Estimated by a model fitted to DFT

ML-estimated r2SCAN+rVV10 gives ScAuSn(100) (F-43m)/Ga2Se3(010) (Cc) an ideal work of separation (W_sep) of 1.1 J/m².

ML-estimated r2SCAN+rVV10 predicts that P63/mmc Ta3AlC2(0001) on Fm-3m Cu(100) has an ideal work of separation (W_sep) of 4.4 J/m².

ML-estimated r2SCAN+rVV10 gives La(110) (Fm-3m)/AlN(11-20) (P63mc) (remark: this method failed a lab check: work of separation) an ideal work of separation (W_sep) of 2 J/m².

ML-estimated r2SCAN+rVV10 gives P63/mmc Be(10-10) on P4mm PbTiO3(100) (remark: this method failed a lab check: work of separation) an ideal work of separation (W_sep) of 1.9 J/m².

ML-estimated r2SCAN+rVV10 gives P63/mmc Hf(0001) on P63mc GaN(0001)A (remark: this method failed a lab check: work of separation) an ideal work of separation (W_sep) of 4.7 J/m².

ML-estimated r2SCAN+rVV10 predicts that P63/mmc Lu(10-10) on Pna21 MgGeN2(010) (remark: this method failed a lab check: work of separation) has an ideal work of separation (W_sep) of 3 J/m².

ML-estimated r2SCAN+rVV10 predicts that Pa(101) (I4/mmm)/CaIn2P2(0001) (P63/mmc) (remark: this method failed a lab check: work of separation) has an ideal work of separation (W_sep) of 2.4 J/m².

ML-estimated r2SCAN+rVV10 gives Fd-3m LaRu2(111) on P63/mmc La(0001) an ideal work of separation (W_sep) of 2.5 J/m².

ML-estimated r2SCAN+rVV10 gives Pb(111) on Zr-terminated SrZrO3(101) (remark: this method failed a lab check: a work of adhesion's change between two substrates) a separation work of 0.6 J/m².

ML-estimated r2SCAN+rVV10 gives P63/mmc Ti2GaN(10-10) on Immm Nb3B4(001) an ideal work of separation (W_sep) of 3.6 J/m².

ML-estimated r2SCAN+rVV10 gives P4/nmm ZrSiSe(001) on Pm-3m HfIr3(100) an ideal work of separation (W_sep) of 2 J/m².

ML-estimated r2SCAN+rVV10 gives Ta2GaC(0001) (P63/mmc)/4H SiC(0001)B (remark: this method failed a lab check: work of separation) an ideal work of separation (W_sep) of 5.6 J/m².